Estimated by a model fitted to DFT

| Compound | Method | Remark | Work of separation [J/m²] |
|---|---|---|---|
| Co2MnGe(100) [Fm-3m]/SnSe(010) [Cmcm] junction | ML-r2SCAN+rVV10 | this method failed a lab check: work of separation | 1.92 |
| Bi(01-12) [R-3m]/Li3Sb(100) [Fm-3m] junction | ML-r2SCAN+rVV10 | this method failed a lab check: work of separation | 0.77 |
| NiSi2(111) [Fm-3m]/Sc2Se3(001) [Fddd] junction | ML-r2SCAN+rVV10 | this method failed a lab check: work of separation | 0.7 |
| NbRh3(100) [Pm-3m]/AlGaAs2(100) [P-4m2] [zincblende (110)] junction | ML-r2SCAN+rVV10 | this method failed a lab check: work of separation | 3.2 |